The numbers that follow are not calculations or measurements: all are machine-learned estimates of what the specified method would give. Some random noise has been added.

In the case of Pd (111) on C-ended WC (0001) with hydrogen at 11.4 atoms per nm² where the two meet (remark: this method has passed no lab check, and failed one on pairs that react), the interfacial work of separation (both surfaces relaxed, impurity retained by the one that binds it more strongly) from estimated r²SCAN+rVV10 is about 0.9 J/m².
Density functional theory with estimated r2SCAN puts the relaxed work of adhesion for Sb (0001) bonded to LaPO4 (010) with a sheet density of 1.2e15 sulfur atoms per cm² in between (remark: not checked against measurements) at about 0.0 J/m².
With estimated r²SCAN+rVV10, the relaxed adhesion energy (work per area to split the interface, minimized over which surface keeps the impurity) for Mg (0001)/TiB (101) with 12.1 atoms of phosphorus per square nanometre between film and substrate (remark: this method has passed no lab check, and failed one on pairs that react) is 1.6 J/m².
For Co (0001) on Sn-ended SrSnO3 (010) with fluorine at 9.2 atoms per nm² between them (remark: not checked against measurements), estimated r2SCAN gives the relaxed work of separation (cost per unit area of detaching the film, with the impurity on the more favourable face) as about 0.7 J/m².
The estimated r2SCAN value of the work of separation (relaxed, with the impurity staying on whichever surface gives the lower energy) for Au (001) in contact with ScB2 (10-11) across an interface containing 1.1e15 atoms/cm² of fluorine (remark: not checked against measurements) is 0.0 J/m².
The short answer is that the estimated r2SCAN work of adhesion (energy per area to part the interface into relaxed surfaces, leaving the impurity where the energy is lower) for the Ga (010)-on-rutile-type TiO2 (110) interface carrying aluminum at a dose of 1.0e15 cm^-2 (remark: not checked against measurements) is about 1.26 J/m².
Entry for the Ir (001)/RuB2 (110) interface with fluorine at a dose of 5.7e14 cm^-2 (remark: not checked against measurements): estimated r2SCAN relaxed separation energy per unit area = 0.64 J/m².
If you need the relaxed interfacial work of separation for Pd (111) deposited over sulfur at 7.0 atoms per nm² on ZnO (10-10) (remark: not checked against measurements), estimated r2SCAN gives 0.1 J/m².
What does estimated r2SCAN give for the work of separation (relaxed separated slabs minus the joined interface, per unit area, with the impurity on its preferred side) of baddeleyite-type ZrO2 (001) coated with Ir (111), with an amount of boron equivalent to 0.54 ML at the boundary (remark: not checked against measurements)? about 1.96 J/m².
The predicted relaxed work of separation (impurity left on the energetically preferred surface) for the La (001)/YF3 (010) stack with 8.4e14 atoms/cm² of hydrogen between the layers (remark: this method failed a lab check: a work of adhesion's change between two substrates), using estimated r²SCAN+rVV10, is about 0.8 J/m².
Our estimated r2SCAN estimate of the interfacial work of separation (both surfaces relaxed, impurity retained by the one that binds it more strongly) for Cu (001)/baddeleyite-type HfO2 (-111) with zirconium at 6.9 atoms per nm² between film and substrate (remark: not checked against measurements) is 1.8 J/m².
According to estimated r²SCAN+rVV10, the impurity-modified work of separation for Ba (110)/MgSiN2 (100) with 1/2 ML of nitrogen between film and substrate (remark: this method failed its lab check) equals about 1.86 J/m².
The estimated r²SCAN+rVV10 value of the relaxed film-substrate work of separation for the Zn (0001)/Ti-ended Ti5Si3 (10-11) interface with 5.7 atoms/nm² of carbon (remark: this method has passed no lab check, and failed one on pairs that react) is 1.73 J/m².
Method: estimated r²SCAN+rVV10; property: work of separation (relaxed, with the impurity staying on whichever surface gives the lower energy); structure: the Fe (110)/TiN (001) interface after the addition of 5.6 atoms of silicon per square nanometre (remark: this method has passed no lab check, and failed one on pairs that react); value: 2.3 J/m².
Our estimated r²SCAN+rVV10 estimate of the work of adhesion (energy per area to part the interface into relaxed surfaces, leaving the impurity where the energy is lower) for the Ir (001)/RuO2 (110) stack with a sheet density of 8.9e14 oxygen atoms per cm² between the layers (remark: this method has passed no lab check, and failed one on pairs that react) is about 1.0 J/m².
